Every entry in this file is a machine-learned estimate of what the listed functional would return, not a calculated or measured result. Some random noise has been added.

[estimated DFT-HSE06] The sequential binding energy (energy with which the preformed neutral cluster holds one further neutral interstitial) for an extra chlorine atom between lattice sites attached to a vacancy with three Ga on neighbouring lattice sites in diamond-cubic Ge is 4.59 eV.
Note that the estimated DFT-HSE06 pairing energy for neutral pair from neutral constituents (positive if bound) for Sn on a lattice site adjacent to Sn on a lattice site (Sn_Si–Sn_Si) in Si (silicon) is -0.5 eV.
The estimated DFT-HSE06 value of the pair binding energy (neutral defects, energy released on pairing) for a niobium–oxygen defect pair (Nb_i–O_i) in zinc-blende Si0.5Ge0.5 (ordered alloy phase) is 0.2 eV.
Based on estimated DFT-HSE06, the association energy (neutral defects, positive = bound) for Mo on Si's site next to interstitial Au in diamond cubic Si (Fd-3m) is estimated at 3.05 eV.
Density functional theory with estimated DFT-HSE06 puts the pair binding energy for neutral pair from neutral constituents (energy cost of separating the pair) for Li on Ge's site next to Ni on Si's site in zinc-blende SiGe (F-43m, an ordered alloy) at 1.02 eV.
If you need the trapping energy (energy released when the neutral cluster binds one more neutral interstitial) for the complex formed when the Co_i defect joins the vacancy-centred Se4V cluster in Si-I, estimated DFT-HSE06 gives about 0.6 eV.
Property: incremental binding energy (separate cluster and interstitial minus the combined complex, all neutral); system: the vacancy-centred Te3V cluster in diamond cubic Si (Fd-3m) with the Pd_i defect attached; estimated DFT-HSE06 value: about 1.55 eV.
The estimated DFT-HSE06 association energy (neutral pair from neutral constituents, positive = bound) for a pair made of a ruthenium interstitial defect and a carbon interstitial defect (Ru_{i}–C_{i}) in Si-I is 1.22 eV.
For reference, the estimated DFT-HSE06 full dissociation energy (cost of separating the cluster into a vacancy and individual dopants, all neutral) for a vacancy with two As and one C on neighbouring lattice sites in Si-I is 4.14 eV.
